Values estimated by a neural network for real and hypothetical materials (not first-principles results).

ML-r²SCAN gives K3Mg3Sb2As (space group Cc, no. 9) an electron effective mass of 0.20 m₀.
ML-r²SCAN gives LiNbS3 (space group C2/c, no. 15) an electron effective mass of 1.7 m₀.
ML-r2SCAN+rVV10 predicts that Ge5H5AgClN3O3 (space group P21212, no. 18) has an electron effective mass of 0.5 m₀.
ML-r²SCAN gives Ba4Cu2Sc2O9 (space group Fmmm, no. 69) an electron effective mass of 6 m₀.
ML-r²SCAN predicts that Na4MoSe5 (space group P-1, no. 2) has an electron effective mass of 1.5 m₀.
ML-r²SCAN predicts that NaBaSc(BO3)2 (space group R-3, no. 148) has an electron effective mass of 1.7 m₀.
ML-r²SCAN predicts that Tl4ScIn3S8 (space group P-421m, no. 113) has an electron effective mass of 0.5 m₀.
ML-r2SCAN+rVV10 gives Te9H4CoN2O4 (space group P21/c, no. 14) an electron effective mass of 1.3 m₀.
ML-r2SCAN+rVV10 gives K2CaZrSe4 (space group P2/m, no. 10) an electron effective mass of 0.6 m₀.
ML-r2SCAN+rVV10 predicts that InH14C12Br4O6 (space group I4/m, no. 87) has an electron effective mass of 7 m₀.
ML-r2SCAN+rVV10 predicts that (C10Ag10N2)(C4O4) (space group P-1, no. 2) has an electron effective mass of 1.0 m₀.
ML-r²SCAN predicts that CaZnSi2N4 (space group I-4, no. 82) has an electron effective mass of 0.4 m₀.
ML-r2SCAN+rVV10 predicts that Rh(NH3)3Br3 (space group P21/m, no. 11) has an electron effective mass of 1.5 m₀.
ML-r2SCAN+U+rVV10 gives Rb2Co3F8 (space group C2/m, no. 12) an electron effective mass of 20 m₀.
ML-r2SCAN+rVV10 predicts that C16H16BeN2O3 (space group P-1, no. 2) has an electron effective mass of 7 m₀.
ML-r2SCAN+U gives Cu4Si6Ag2O15 (space group I4mm, no. 107) an electron effective mass of 0.9 m₀.
ML-r²SCAN predicts that CsAlMo2O8 (cesium aluminum molybdate) (space group P-3m1, no. 164) has an electron effective mass of 6 m₀.
ML-r2SCAN+rVV10 predicts that AlSe2H (space group Pbcm, no. 57) has an electron effective mass of 0.5 m₀.
ML-r²SCAN gives CeScO2S (space group I4mm, no. 107) an electron effective mass of 1.7 m₀.
ML-r2SCAN+rVV10 gives Ge14H13BrN2PdS (space group P-1, no. 2) an electron effective mass of 1.1 m₀.
ML-r2SCAN+rVV10 predicts that Li2MgSnSe4 (space group Pc, no. 7) has an electron effective mass of 0.6 m₀.
ML-r²SCAN gives LiInF4 (space group P1) an electron effective mass of 0.6 m₀.
ML-r²SCAN predicts that NF3 (nitrogen(III) fluoride) (space group P-3, no. 147) has an electron effective mass of 1.4 m₀.
ML-r²SCAN gives KSr2VO5 (space group Immm, no. 71) an electron effective mass of 5 m₀.